At the ML-HSE06 with spin–orbit coupling level, the Al0.8125In0.1875Sb/Ga0.875In0.125Sb heterojunction, (110) orientation, at the in-plane lattice constant of GaSb (remark: this method failed a lab check) shows an electron barrier from the first layer into the second of -0.44 eV. At the ML-HSE06 with spin–orbit coupling level, the InSb0.125P0.875/GaP0.375As0.625 heterojunction, (110) orientation, at the in-plane lattice constant of Ge (remark: this method failed a lab check) shows an electron barrier from the first layer into the second of 0.39 eV. At the ML-HSE06 with spin–orbit coupling level, InAs0.375P0.3125Sb0.3125/MgS0.375Te0.625 on GaSb(001) (remark: this method failed a lab check) shows an electron barrier from the first layer into the second of 1.37 eV. At the ML-HSE06 with spin–orbit coupling level, the Al0.1875In0.8125P/Al0.75Ga0.25As0.4375Sb0.5625 heterojunction, (001) orientation, at the in-plane lattice constant of GaSb (remark: this method failed a lab check) shows an electron barrier from the first layer into the second of 0.50 eV. At the ML-HSE06 with spin–orbit coupling level, InAs0.5625P0.4375/Al0.125Ga0.875As0.4375Sb0.5625 on InP(001) (remark: this method failed a lab check) shows an electron barrier from the first layer into the second of 0.57 eV. At the ML-HSE06 with spin–orbit coupling level, the Si/Ge0.84375Si0.15625 heterojunction, (001) orientation, at the in-plane lattice constant of Si0.75Ge0.25 (remark: this method failed a lab check) shows an electron barrier from the first layer into the second of 0.48 eV. According to ML-HSE06 with spin–orbit coupling, In0.375Ga0.625As0.5625P0.4375/Ge on Si0.5Ge0.5(110) (remark: this method failed a lab check) has an electron barrier from the first layer into the second of -0.02 eV. According to ML-HSE06 with spin–orbit coupling, Ge/AlAs0.625P0.375 on Si0.5Ge0.5(001) (remark: this method failed a lab check) has an electron barrier from the first layer into the second of -0.31 eV. According to ML-HSE06 with spin–orbit coupling, the Ge0.34375Si0.65625/Si0.71875Ge0.15625Sn0.125 heterojunction, (001) orientation, at the in-plane lattice constant of GaAs (remark: this method failed a lab check) has an electron barrier from the first layer into the second of 0.12 eV. At the ML-HSE06 with spin–orbit coupling level, the GaSb0.6875As0.3125/In0.5Al0.5As0.875Sb0.125 heterojunction, (110) orientation, at the in-plane lattice constant of GaSb (remark: this method failed a lab check) shows an electron barrier from the first layer into the second of -0.02 eV. At the ML-HSE06 with spin–orbit coupling level, the Ga0.25In0.75As/InP heterojunction, (110) orientation, at the in-plane lattice constant of InP (remark: this method failed a lab check) shows an electron barrier from the first layer into the second of 0.37 eV. At the ML-HSE06 with spin–orbit coupling level, Zn0.1875Cd0.8125Se/Hg0.4375Zn0.5625Se0.125Te0.875 on GaSb(110) (remark: this method failed a lab check) shows an electron barrier from the first layer into the second of 0.36 eV. At the ML-HSE06 with spin–orbit coupling level, the Ga0.6875Al0.3125As/GaP heterojunction, (001) orientation, at the in-plane lattice constant of GaAs (remark: this method failed a lab check) shows an electron barrier from the first layer into the second of -0.22 eV. According to ML-HSE06 with spin–orbit coupling, the Al0.3125In0.6875As/In0.0625Al0.4375Ga0.5As heterojunction, (001) orientation, at the in-plane lattice constant of AlP (remark: this method failed a lab check) has an electron barrier from the first layer into the second of 0.44 eV. According to ML-HSE06 with spin–orbit coupling, the AlAs/Ga0.5In0.5P heterojunction, (110) orientation, at the in-plane lattice constant of GaSb (remark: this method failed a lab check) has an electron barrier from the first layer into the second of -0.49 eV. According to ML-HSE06 with spin–orbit coupling, In0.625Ga0.375As/InAs0.5625P0.4375 on GaAs(001) (remark: this method failed a lab check) has an electron barrier from the first layer into the second of 0.08 eV.